crystalline Ti3PdN4/a-SiO2 interface by ML-r2SCAN (remark: a learned potential made the glass; this method failed a lab check) => effective work function 3.81 eV
Fe3Ca on amorphous Al2O3 by ML-r2SCAN (remark: a learned potential made the glass; this method failed a lab check) => effective work function 3.34 eV
crystalline AuTc/a-HfSiO4 interface by ML-r2SCAN (remark: a learned potential made the glass; this method failed a lab check) => effective work function 4.88 eV
crystalline Zr3WN4/a-HfO2 interface by ML-r2SCAN (remark: a learned potential made the glass; this method failed a lab check) => effective work function 3.95 eV
crystalline VZr/a-HfO2 interface by ML-r2SCAN (remark: a learned potential made the glass; this method failed a lab check) => effective work function 3.54 eV
largely disordered La/a-Al2O3 interface by ML-r2SCAN (remark: a learned potential made the glass; this method failed a lab check) => effective work function 3.36 eV
Os3Lu/a-ZrO2 interface by ML-r2SCAN (remark: a learned potential made the glass; this method failed a lab check) => effective work function 3.85 eV
crystalline Au3Ti/a-HfO2 interface by ML-r2SCAN (remark: a learned potential made the glass; this method failed a lab check) => effective work function 4.21 eV